- K₃TaSeS₄ (Cmm2): ML-r2SCAN+rVV10 (remark: without LO-TO splitting) top optical phonon 492 cm-1